Estimates for ideal, clean interfaces

According to ML-r2SCAN+rVV10, bcc Mo (100)/hexagonal LiPd (10-10) has a work of separation of 3.56 J/m². According to ML-r2SCAN+rVV10, tetragonal VNi3 (101)/hexagonal Mg (10-10) has a work of separation of 3.28 J/m². At the ML-r2SCAN+rVV10 level, MAX-phase Ti2AlN (0001)/cubic Cs2PbCl6 (110) (remark: this method failed a lab check: work of separation) shows a work of separation of 2.74 J/m². According to ML-r2SCAN+rVV10, cubic MgAu (110)/trigonal MgBe2N2 (10-11) (remark: this method failed a lab check: work of separation) has a work of separation of 0.7 J/m². According to ML-r2SCAN+rVV10, a film of Al (111) on TiO2 (001) (anatase type) (remark: this method failed a lab check: a work of adhesion's change between two substrates) has a work of separation of 1.07 J/m². According to ML-r2SCAN+rVV10, 413 MAX phase AlTi4N3 (0001)/cubic NiAl (110) has a work of separation of 4.51 J/m². At the ML-r2SCAN+rVV10 level, half-Heusler YNiSb (110)/tetragonal CuGaS2 (110) shows a work of separation of 1.47 J/m². According to ML-r2SCAN+rVV10, B27-TiB (101)/L10 NbIr (110) has a work of separation of 4.93 J/m².